Estimates from a network trained on simulations for materials that may not exist (not calculations):

[ML-r2SCAN+rVV10 with HSE06 band edges] I4/mmm Ba₂ZrO₄ (001) covered by Fm3̄m Au (111) (remark: this method failed a lab check): φBn = 2.8 eV
[ML-r2SCAN+rVV10 with HSE06 band edges] monolayer SnSe on Ga(010) (remark: this method failed a lab check): φBn = 0.7 eV